{"compound": "Li₁₉Ga₈C₄₈", "space_group": "#164", "method": "ML-r2SCAN", "maximum Drude plasma frequency [eV]": 4.2}
{"compound": "Cu4Ta3B2", "space_group": "P4/mmm", "method": "ML-r2SCAN", "maximum Drude plasma frequency [eV]": 4.4}
{"compound": "NbRuNiIr", "space_group": "Pmmm", "method": "ML-r2SCAN", "maximum Drude plasma frequency [eV]": 5.8}
{"compound": "Ba6SrGa3Ag6Sb12Au2", "space_group": "Cmmm", "method": "ML-r2SCAN+rVV10", "maximum Drude plasma frequency [eV]": 3.3}
{"compound": "Ti₅Rh₆Cu", "space_group": "#71", "method": "ML-r2SCAN", "maximum Drude plasma frequency [eV]": 4.1}
{"compound": "TmFeSi₂", "space_group": "#63", "method": "ML-r2SCAN", "maximum Drude plasma frequency [eV]": 3.4}
{"compound": "Pd4Sn3Sb", "space_group": "Pm", "method": "ML-r2SCAN", "maximum Drude plasma frequency [eV]": 5.6}
{"compound": "Ba₃Pd₇Rh₂", "space_group": "#166", "method": "ML-r2SCAN", "maximum Drude plasma frequency [eV]": 2.5}
{"compound": "CaScTc₆Ge₄", "space_group": "#139", "method": "ML-r2SCAN", "maximum Drude plasma frequency [eV]": 3.7}
{"compound": "Li₃MnCr₂Se₆", "space_group": "#12", "method": "ML-r2SCAN", "maximum Drude plasma frequency [eV]": 1.5}
{"compound": "Ba2La3Al10Rh15", "space_group": "P1", "method": "ML-r2SCAN", "maximum Drude plasma frequency [eV]": 3.3}
{"compound": "WPd₉Si₂", "space_group": "#123", "method": "ML-r2SCAN", "maximum Drude plasma frequency [eV]": 3.3}
{"compound": "SrNb₂F₁₁", "space_group": "#72", "method": "ML-r2SCAN", "maximum Drude plasma frequency [eV]": 0.3}
{"compound": "Fe₅Al₄Si", "space_group": "#123", "method": "ML-r2SCAN", "maximum Drude plasma frequency [eV]": 3.3}
{"compound": "Pr₂Ga₂Ge", "space_group": "#63", "method": "ML-r2SCAN", "maximum Drude plasma frequency [eV]": 3.9}
{"compound": "Ca₂Hf₃ScSi₄Ir₇", "space_group": "#69", "method": "ML-r2SCAN", "maximum Drude plasma frequency [eV]": 3.6}
{"compound": "Nb5Mo", "space_group": "Cmmm", "method": "ML-r2SCAN", "maximum Drude plasma frequency [eV]": 7.9}
{"compound": "Sc₅Pt₂Ge₅", "space_group": "#12", "method": "ML-r2SCAN", "maximum Drude plasma frequency [eV]": 3.0}
{"compound": "La₂RuGe₂", "space_group": "#12", "method": "ML-r2SCAN", "maximum Drude plasma frequency [eV]": 2.2}
{"compound": "Hf2MgAl6Ga3Os12", "space_group": "C222", "method": "ML-r2SCAN", "maximum Drude plasma frequency [eV]": 5.6}
{"compound": "PtIn₆N₂", "space_group": "#189", "method": "ML-r2SCAN", "maximum Drude plasma frequency [eV]": 5.0}
{"compound": "Ca₂LaPt₂", "space_group": "#146", "method": "ML-r2SCAN", "maximum Drude plasma frequency [eV]": 2.3}
{"compound": "Cu₃AuZn₂", "space_group": "#12", "method": "ML-r2SCAN", "maximum Drude plasma frequency [eV]": 8.2}
{"compound": "La2HfSc2Ge3Au", "space_group": "I4mm", "method": "ML-r2SCAN", "maximum Drude plasma frequency [eV]": 2.3}
{"compound": "CeIr₂Al₈", "space_group": "#55", "method": "ML-r2SCAN", "maximum Drude plasma frequency [eV]": 2.5}
{"compound": "Y₄PdIr₃", "space_group": "#139", "method": "ML-r2SCAN", "maximum Drude plasma frequency [eV]": 5.0}
{"compound": "Ca₂OsO₄", "space_group": "#71", "method": "ML-r2SCAN+U", "maximum Drude plasma frequency [eV]": 4.1}
{"compound": "In6Co5Cu8Sn2W", "space_group": "Cmmm", "method": "ML-r2SCAN", "maximum Drude plasma frequency [eV]": 3.8}
{"compound": "HfMoIrC", "space_group": "#187", "method": "ML-r2SCAN", "maximum Drude plasma frequency [eV]": 4.8}
{"compound": "Y₆Bi₃Pd₂Se", "space_group": "#12", "method": "ML-r2SCAN+rVV10", "maximum Drude plasma frequency [eV]": 2.3}
{"compound": "TaNbFe", "space_group": "#69", "method": "ML-r2SCAN", "maximum Drude plasma frequency [eV]": 3.5}
{"compound": "C8In2Ga", "space_group": "Immm", "method": "ML-r2SCAN", "maximum Drude plasma frequency [eV]": 5.0}